Estimates, from a fitted model

Table. ML-estimated Debye θ [kelvins].
O13Sr | 240
Sr0.9Eu0.1Mg2Au | 210
V2Al4Sc | 590
Bi2Eu2Br2O5 | 230
hexagonal SrAl0.92Ga0.08Ge (P-6m2) | 260
AuOs | 280
ErGeLi | 340
LiYbTe2 | 180
Fm-3m TiHfTaN3 | 540
Cs2SnHgTe4 | 110
monoclinic Sb5ClO7 (P21/c) | 240
Ba2Mg4Ga | 220
Zr5Ge2.2Ru0.8 | 310
I4/mmm Ba2Mn2CuAs2O2 | 260
Zr2Y2O7 pyrochlore | 580
Ir2La2O7 | 390